# Output of a DFT surrogate for materials that may not exist (not simulated directly)

[ML-DFT (r2SCAN)] NaLi3Se4O14 [No. 160]: Young's modulus of elasticity = 49.6 GPa
[ML-DFT (r2SCAN)] La2Ge4AgAs3 [P-4m2]: lowest plasmon energy = 14.3 eV
[ML-r2SCAN+rVV10] TlBaBr3 [No. 7]: energy of formation including the spin-orbit interaction = -1.83 eV per atom
[ML-hybrid DFT (HSE06)] Ni2Sn3Te2PO16 [P21/m]: index of refraction (n) = 2.02
[ML-r2SCAN+rVV10] Cs2RbMg3F9 [No. 166]: average phonon frequency ⟨ω⟩ = 245 cm-1
[ML-r2SCAN+rVV10] LiAlO2(100) covered by Pb(001): interfacial separation = 3.15 Å
[ML-DFT (r2SCAN)] Nb2ZnPtSn2 [No. 122]: estimated band gap volume deformation potential = -0.22 eV
[ML-r2SCAN shifted to the HSE06 gap + SOC] KRb3PaTl5Se15O4 [No. 10]: estimated blueshift of the absorption onset from the bandgap = 0.164 eV